Source of all values: a machine-learned model estimating the named method's output, not calculations or measurements. Some random noise has been added.

The predicted association energy for neutral defects (energy released on pairing) for the In_{Si}–Ba_{Si} pair in zinc blende Si0.5Ge0.5 (F-43m, #216, chemically ordered alloy), using ML-predicted hybrid DFT (HSE06), is 0.3 eV.
Note that the ML-predicted hybrid DFT (HSE06) interstitial-to-cluster binding energy for the defect in Ge made by adding the W_i defect to the vacancy-centred Te2V cluster (remark: all defects neutral) is 1.98 eV.
The relaxed adhesion energy (work per area to split the interface, minimized over which surface keeps the impurity) that ML-predicted DFT (r2SCAN) assigns to Cd(0001)/LiTaO₃(11-20) with Cl at 9.8 atoms per nm² between film and substrate (remark: not checked against measurements) is 0.9 J m-2.
The ML-predicted DFT (r2SCAN) data give the work of separation (relaxed separated slabs minus the joined interface, per unit area, with the impurity on its preferred side) for a film of Pd(111) on CaO(110) with S impurities at 7.7e14 cm⁻² at the interface (remark: not checked against measurements) as 1.02 J m-2.
For the segregation energy (minimum dopant energy over interface sites minus its energy within the semiconductor) of an extra Pd atom between lattice sites at the interface of Si(001) with an overlayer of ScCu (relaxed from COD 1523972) (remark: an idealized interface), ML-predicted DFT (r2SCAN) yields about -1.8 eV.
If you need the relaxed adhesion energy (work per area to split the interface, minimized over which surface keeps the impurity) for Ru(0001) deposited over C at a dose of 4.5e14 cm^-2 on baddeleyite-structured ZrO₂(-111) (remark: this method failed a lab check: a work of adhesion's change between two substrates), ML-predicted r2SCAN+rVV10 gives 1.46 J m-2.
For a system consisting of Al substituting for Si placed at the GdSi-on-SiGe(110) interface (remark: an idealized interface), the ML-predicted DFT (r2SCAN) dopant segregation energy (best interface site relative to the semiconductor interior, negative if the interface is preferred) is about -0.1 eV.
Based on ML-predicted hybrid DFT (HSE06), the vacancy-dopant cluster binding energy (amount by which the neutral cluster lies below all its isolated neutral parts) for a vacancy whose nearest neighbours include two Se and one N in diamond-cubic germanium is estimated at 5.9 eV.
At the ML-predicted hybrid DFT (HSE06) level, the pairing energy (> 0 is attractive) for neutral defects for a Bi–C defect pair (Bi_Cd–C_i) in cadmium telluride (CdTe) is 1.81 eV.
For a system consisting of Os (hcp) on Si(110) with interstitial Cu at the interface (remark: an idealized interface), the ML-predicted DFT (r2SCAN) segregation energy is about -1.6 eV.
We report the ML-predicted hybrid DFT (HSE06) interstitial trapping energy for one vanadium atom in an interstitial position trapped by a complex of one vacancy and one Te on adjoining lattice sites in diamond-cubic Ge (remark: all defects neutral) as about 3.03 eV.
Entry for the Cu(111)/MoO₃(100) interface after the addition of Cl at a dose of 8.1e14 cm^-2 (remark: this method failed a lab check: a work of adhesion's change between two substrates): ML-predicted r2SCAN+rVV10 separation energy per unit area (after relaxation, impurity kept on the side that minimizes the energy) = 0.42 J m-2.
Our ML-predicted DFT (r2SCAN) estimate of the relaxed work of separation for the Ni(001)-on-corundum-structured Al₂O₃(11-20) interface carrying 2.8 H atoms per square nanometre (remark: not checked against measurements) is 1.2 J m-2.
The work of adhesion (energy per area to part the interface into relaxed surfaces, leaving the impurity where the energy is lower) for the Ga(010)/rutile-structured TiO₂(110) boundary decorated with a sheet density of 6.1e14 S atoms per cm² (remark: this method failed a lab check: a work of adhesion's change between two substrates), according to ML-predicted r2SCAN+rVV10, is 0.88 J m-2.
Turning to the H–Zr complex (H_{O}–Zr_{Sc}) in C-type Sc2O3, the ML-predicted hybrid DFT (HSE06) binding energy Eb (neutral defects, positive means attraction) amounts to 2.0 eV.
Question: For the P_{Hf}–Ti_{Hf} center in ordered Hf0.5Zr0.5O2 (Pc, No. 7, ordered arrangement of the alloy atoms), what is the binding energy of the complex for neutral defects (> 0 is attractive) in ML-predicted hybrid DFT (HSE06)? Answer: 1.2 eV.
Estimated dopant segregation energy (best interface site relative to the semiconductor interior, negative if the interface is preferred) for the ErSi (CrB type)/Ge(001) heterointerface hosting substitutional Sb on the Ge site (remark: an idealized interface) (ML-predicted DFT (r2SCAN)): -1.39 eV.
For reference, the ML-predicted hybrid DFT (HSE06) E_bind (positive if bound) for neutral defects for Zn on Ca's site next to interstitial Pt in CaF2 (Fm-3m) is 2.79 eV.
